Zn2RhF5 (Cmcm) / ML-r2SCAN0 (remark: without LO-TO splitting) / top optical phonon 559 cm⁻¹
β-Al1.5In0.5O3/β-Al0.75Ga1.25O3 on β-Ga2O3(−201) / an ML model of a dielectric-dependent hybrid + spin-orbit coupling (remark: this method failed a lab check) / electron barrier from the first layer into the second -0.42 eV
rhombohedral lead tantalum oxide Pb₂Ta₂O₇ (112̄0) (R3̄m, no. 166) / ML-PBEsol / ionization potential 5.72 eV
trigonal ScRuPdZn intermetallic (P3̄m1, no. 164) / ML-r2SCAN / plasma energy in r2SCAN 3.67 eV
tetragonal Mn₄Rh₂IrPt intermetallic (I4/mmm, no. 139) / ML-r2SCAN, from the Fermi surface / mean plasma frequency 3.95 eV
cubic magnesium tantalum oxide Mg₂Ta₂O₇ (Fd3̄m, no. 227), neutral vacant O site (VO), O-rich conditions / ML-r2SCAN / defect formation energy 5.67 eV
beta-MgSO₄ (001), from the bulk band edges / ML-HSE06 / ionization potential 9.66 eV
orthorhombic sodium lithium silver oxide NaLiAg₂O₂ (Pnnm, no. 58), vacant Ag site (VAg) / ML-r2SCAN+rVV10 with HSE06 band edges (remark: further charges may be stable) / transition level above valence band (0/-1) 0.50 eV
monoclinic Bi2 O12 Pb1 Sb2 Sn1 (P2, no. 3) / ML-r2SCAN / bulk modulus 137 GPa
RuFeIrSn (Pmn21) / ML-r2SCAN / predicted band gap 0.00 eV
Ga₀.₁₂₅In₀.₈₇₅As/Ga₀.₀₆₂₅Al₀.₉₃₇₅Sb heterojunction, coherently strained to (001)-oriented AlP₀.₀₆₂₅Sb₀.₉₃₇₅ / ML-HSE06 + spin-orbit coupling (remark: this method failed a lab check) / electron barrier from the first layer into the second 1.42 eV
Si(100)/NdGaO₃(110) interface / ML-r2SCAN+rVV10 with HSE06 band edges (remark: 4f levels left out) / valence offset (film less substrate) 3.59 eV
amorphous SiO2/HfO2 with an oxide layer of 75% Na and 25% P / ML-r2SCAN (remark: a learned potential made the glass; this method failed a lab check; the HfO2 is largely crystalline) / threshold shift -1.279 V
monoclinic Hf3 O28 Pa6 Sr3 Tl6 (C2/c, no. 15) / ML-r2SCAN+rVV10 / mean electron mass 4.4 electron masses
trigonal silver bismuth telluride AgBi₃Te₅ (P3m1, no. 156) / ML-r2SCAN+rVV10 / mean lattice thermal conductivity with one isotope of each element at 300 K by the Boltzmann equation in r2SCAN 0.80 W/(m K)
Nb15V4Zn2PdAu2 (I4/mmm) / ML-r2SCAN / energy of formation -0.08 eV per atom
hexagonal yttrium indium boride Y₂InB₂ (101̄1) (P6̄m2, no. 187) / ML-r2SCAN / surface energy 1.16 J/m²
tetragonal NiTi₈ intermetallic (I4/mcm, no. 140), (110) surface plane / ML-r2SCAN / surface energy 1.96 J/m²
AlSb₀.₅₆₂₅As₀.₄₃₇₅/InP₀.₅₆₂₅As₀.₄₃₇₅ heterojunction, coherently strained to (001)-oriented InP / ML-HSE06 + spin-orbit coupling (remark: this method failed a lab check) / electron barrier from the first layer into the second -0.81 eV
PdCoO2 on In2AsP(110) / ML-r2SCAN / interface energy -1.65 J/m²
a-ZrO₂ with a crystalline Mo₃AlC₄ overlayer, interfacial oxygen 4.5 nm⁻² / ML-r2SCAN (remark: a learned potential made the glass) / unrelaxed work of separation 3.47 J/m²
tetragonal B5 Co17 Fe5 Ga1 Sm4 Zr2 (P4/mbm, no. 127) / ML-r2SCAN (remark: 4f levels left out) / predicted band gap 0.00 eV
MgPt5Zn (P2/m), (110) surface / ML-r2SCAN / adsorption energy of H by r2SCAN -0.69 eV
monoclinic Hg6 I3 O8 Sn1 Ti2 (P2, no. 3) / ML-HSE06 / predicted band gap 1.08 eV